Estimates, from a fitted model

Columns: ML-estimated Debye characteristic temperature [K]; ML-estimated melting point [K]; ML-estimated volume per atom [Å³]
SrCuPb, 198 1094 26.8
Co2SnPd, 315 1420 13.99
ErSb3ZrNi, 257 1622 22.4
SrPtP, 259 1710 21.8
LaGe2Ni3, 312 1470 16.10
V0.89Ta0.11, 339 2085 14.30
tetragonal LaPd2In2 (I4/mmm), 176 1378 22.1
Co0.85Ni0.15As2.92, 404 1223 17.01
BaSe4Ge12, 233 905 24.2
BaZrTiDyLa, 163 1164 32.3
Ba2Mn2Nb2O, 199 1185 23.9
cubic ZrSe2O8 (P213), 377 1124 14.24
Ba2TbOsO6, 396 2331 14.71
Cs3N, 86.5 571 43.8
LaPd2P0.78Ge1.22, 294 1603 18.43
Li3SiPt3, 274 1292 14.28
CaLi2GeSe4, 240 1178 22.9
LaCu2As2, 282 1484 18.76
MgCd2CoAs2, 240 1057 19.36
NbZnP, 401 1690 15.18
LaCoAsSe, 289 1649 21.3
tetragonal LaNi2P0.88Ge1.12 (I4/mmm), 363 1658 16.46
NdIrAsO, 284 1896 17.55
Mg3Si2Te6, 187 1093 29.1